# Machine-learning estimates for real and hypothetical materials (not first-principles results)

Ca5Au3/Si(110) interface, with P segregated at the interface; ML-r2SCAN with HSE06 band edges (remark: this method failed a lab check); Schottky barrier Φ_n: 0.48 eV
(10-13)-oriented YHf2C3 surface (space group P-3m1); ML-DFT (PBEsol); vacuum work function: 3.59 eV
AgMg(110)/polar orthorhombic hafnia-structured ZrO2(100); ML-r2SCAN+rVV10 with HSE06 band edges; Schottky barrier Φ_n: 1.00 eV
Pb5S2Br6 (space group C2/m); ML-hybrid DFT (HSE06); electronic contribution to the dielectric constant: 5.74
ZrSi3S8 (space group P2_1/c); ML-r2SCAN+rVV10; rigidity modulus: 13.6 GPa
Ba8RuIn2 (space group C2/m); ML-DFT (r2SCAN); estimated bandgap energy: 0.00 eV
Li7Mn5O12 (space group P-1); ML-r2SCAN+U; rigidity modulus: 71 GPa
CaY2H8 (space group Immm); ML-hybrid DFT (HSE06); estimated bandgap energy: 1.54 eV
(110)-oriented ScPt2Zn surface (space group Fm-3m); ML-r2SCAN+rVV10; vacuum work function: 4.30 eV
Y5ZnGa3Se4O9 (space group Pc); ML-DFT (r2SCAN); electronic part of the relative permittivity at the r²SCAN level: 5.16
Cs4V2S7 (space group C2/m), at 300 K; ML-DFT (r2SCAN); monoisotopic lattice thermal conductivity: 0.39 W/mK
a-Sb43Si31Se26; ML-DFT (r2SCAN) (remark: a learned potential made the glass); dielectric constant κ (static): 19.8
LuMg14Zn21Fe4Ge9 (space group I-4m2); ML-DFT (r2SCAN); unscreened plasma frequency: 2.21 eV
Ag4InF7 (space group P-1); ML-DFT (r2SCAN); rigidity modulus: 9.9 GPa
Cu2SiS3 (space group Cmc2_1), interstitial copper diffusion, ion charge: 1, path: the easiest; ML-r2SCAN on a learned potential's paths; diffusion energy barrier: 0.10 eV
BaCaTa2V2O12 (space group P1); ML-HSE06, on the structure from r2SCAN; electronic contribution to the dielectric constant: 3.96
amorphous As11Si6Te45Se38; an ML model of a learned potential; density: 4.80 g cm⁻³
Ru(0001)/NbC(001); ML-r2SCAN+rVV10 (remark: this method failed a lab check); ideal work of separation: 3.71 J/m²
LaBrClF (space group R3m); ML-r2SCAN+rVV10 (remark: without LO-TO splitting); ω_max(Γ): 318 cm⁻¹
a-Se59As34In7; ML-r2SCAN+rVV10 (remark: a learned potential made the glass); energy of formation: -0.12 eV/atom
ScRu2AgAl2 (space group P-3m1); ML-DFT (r2SCAN); rigidity modulus: 65 GPa
ordered ZnSe0.875S0.125 (space group F-43m), point defect Mn_Zn; ML-r2SCAN with HSE06 band edges (remark: further charges may be stable); (+/0) charge transition level above the VBM: 0.03 eV
Zr2Ta2InAg4 (space group P-3m1), (11-20) surface; ML-DFT (r2SCAN); vacuum work function: 4.36 eV
(010)-oriented Zr3Ta3In3O8 surface (space group Imm2); ML-DFT (r2SCAN); surface energy per unit area: 0.64 J/m²